AlZn$_2$ in Fm$\bar{3}$m was studied in ML-r2SCAN meta-GGA, where its intrinsic resistivity at 300 K equals 6 μΩ-cm.
Y$_2$IrInC in P4/mmm was studied in ML-DFT (PBEsol), where its intrinsic resistivity at 300 K equals 21 μΩ-cm.
Within ML-r2SCAN meta-GGA, Cu$_2$Sn$_2$O$_5$ in P4/mmm is found to have an intrinsic resistivity at 300 K of 49 μΩ-cm.
MgIn$_5$S$_8$ in F$\bar{4}$3m was studied in ML-r2SCAN meta-GGA, where its intrinsic resistivity at 300 K equals 92 μΩ-cm.
Pd$_3$Ga$_2$S$_2$ in R$\bar{3}$m was studied in ML-r2SCAN meta-GGA, where its intrinsic resistivity at 300 K equals 58 μΩ-cm.
Within ML-PBEsol+SOC, ZrRuZn in F-43m is found to have an intrinsic resistivity at 300 K of 50 μΩ-cm.
Within ML-r2SCAN meta-GGA, CaRhAl in Pnma is found to have an intrinsic resistivity at 300 K of 19 μΩ-cm.
CaNiGe$_2$ in Cmcm was studied in ML-r2SCAN meta-GGA, where its intrinsic resistivity at 300 K equals 22 μΩ-cm.
AlTa3Co4 in Pm-3m was studied in ML-r2SCAN meta-GGA, where its intrinsic resistivity at 300 K equals 44 μΩ-cm.
Within ML-r2SCAN meta-GGA, Zr$_2$C in I4$_1$/amd is found to have an intrinsic resistivity at 300 K of 34 μΩ-cm.
Within ML-DFT (PBEsol), GaV2 in P63/mmc is found to have an intrinsic resistivity at 300 K of 94 μΩ-cm.
Sm$_4$CuSi$_4$Ir$_6$ in Immm was studied in ML-r2SCAN meta-GGA, where its intrinsic resistivity at 300 K equals 63 μΩ-cm.
Within ML-r2SCAN meta-GGA, Nb$_{14}$WSb in Cmmm is found to have an intrinsic resistivity at 300 K of 41 μΩ-cm.
Within ML-PBEsol+SOC, SrPd$_3$In$_3$ in Pmmn is found to have an intrinsic resistivity at 300 K of 23 μΩ-cm.
Within ML-r2SCAN meta-GGA, Rh$_5$CuAl$_4$ in P4/mmm is found to have an intrinsic resistivity at 300 K of 6 μΩ-cm.
Within ML-DFT (PBEsol), LiRh in Fd-3m is found to have an intrinsic resistivity at 300 K of 14 μΩ-cm.